Zn2BeCl6 (C2/c) by ML-r2SCAN+SOC → valence-band spin-splitting coefficient α 0.0000 eV Å
Ag2ZrSeO6 (Fm-3m) by ML-r2SCAN+SOC → valence-band spin-splitting coefficient α 0.0000 eV Å
CsLi4VO5 (P-1) by ML-r2SCAN+SOC → valence-band spin-splitting coefficient α 0.0000 eV Å
Cs3NpTe8 (Cc) by ML-r2SCAN+SOC → valence-band spin-splitting coefficient α 0.1723 eV Å